Rough figures, taken from calculations and perturbed at random

[approximate HSE06] hexagonal GaN, single Ga interstitial paired with substitutional Fe on the Ga site at nearest-neighbour distance (remark: Fe_Ga–Ga_i(+2) has rearranged away from the named sites; Fe_Ga–Ga_i(+1) has rearranged away from the named sites): energy of the +2/+1 transition above the valence band top = 1.65 eV
[approximate r2SCAN] SiC (F-43m), interstitial Sn diffusion, 3C, charge +4: migration barrier (in all three dimensions) = 5.25 eV
[approximate r2SCAN] Ga2O3 (C2/m), vacancy-mediated B diffusion, β-phase, on Ga's site, paired with a vacancy of Ga, charge -3: kinetic barrier to long-range diffusion (along [0 1 0]) = 1.85 eV
[approximate HSE06] SnO (P4/nmm), Br interstitial, q = -1, tetragonal (remark: The lowest form's or the saddle's largest moves, in the smaller cell and then in HSE06, add up to over 0.8 Å, so HSE06's value is less sure): migration barrier (within the (0 0 1) plane) = 0.1 eV